Estimates for ideal, clean interfaces

{"formula": "L10 MnPt(110)/orthorhombic Ag3Sn(001)", "xc": "surrogate r2SCAN+rVV10", "W_sep [J/m²]": 2.42}
{"formula": "MAX-phase Ti2GaN(0001)/monoclinic Ga4GeO8(20-1)", "xc": "surrogate r2SCAN+rVV10", "remark": "this method failed a lab check: work of separation", "W_sep [J/m²]": 4.09}
{"formula": "orthorhombic CrB(111)/tetragonal AgAuF4(110)", "xc": "surrogate r2SCAN+rVV10", "remark": "this method failed a lab check: work of separation", "W_sep [J/m²]": 1.36}
{"formula": "RuAl(110) on ZnGa2O4(001) (spinel structure)", "xc": "surrogate r2SCAN+rVV10", "remark": "this method failed a lab check: a work of adhesion's change between two substrates", "W_sep [J/m²]": 1.4}
{"formula": "C15 ZrW2(110)/tetragonal Y2BiO2(001)", "xc": "surrogate r2SCAN+rVV10", "W_sep [J/m²]": 3.03}
{"formula": "δ-NbN(100)/cubic Na2S(110)", "xc": "surrogate r2SCAN+rVV10", "remark": "this method failed a lab check: work of separation", "W_sep [J/m²]": 0.86}
{"formula": "cubic ScB12(111)/hexagonal Be(0001)", "xc": "surrogate r2SCAN+rVV10", "W_sep [J/m²]": 4.39}
{"formula": "hexagonal Sr(0001)/monoclinic Ni3Sn4(001)", "xc": "surrogate r2SCAN+rVV10", "W_sep [J/m²]": 1.75}
{"formula": "hexagonal PdTe(10-10)/bcc W(100)", "xc": "surrogate r2SCAN+rVV10", "W_sep [J/m²]": 3.21}
{"formula": "KCl(001) (rock salt type)–Ca(001) interface", "xc": "surrogate r2SCAN+rVV10", "remark": "this method failed a lab check: a work of adhesion's change between two substrates", "W_sep [J/m²]": 0.22}
{"formula": "tetragonal VNi3(101)/hexagonal YCu5(10-10)", "xc": "surrogate r2SCAN+rVV10", "W_sep [J/m²]": 4.09}
{"formula": "tetragonal Ta3B2(110)/trigonal BaMg2Bi2(0001)", "xc": "surrogate r2SCAN+rVV10", "remark": "this method failed a lab check: work of separation", "W_sep [J/m²]": 1.85}